monoclinic ordered Y5InSe0.5S3.5 (space group #6); ML-GGA-PBEsol; predicted band gap: 0.00 eV
CdInAsTe (space group R3m); ML-r²SCAN; bulk modulus: 48.0 GPa
amorphous Zr77Hf16Al7 oxynitride with 40% N; ML-r²SCAN (remark: a learned potential made the glass); static dielectric constant: 26.9
monoclinic InAl2As3 (indium aluminum arsenide) (space group #9), Mg_{In}; ML-HSE (remark: further charges may be stable); transition level above valence band (0/-1): 0.03 eV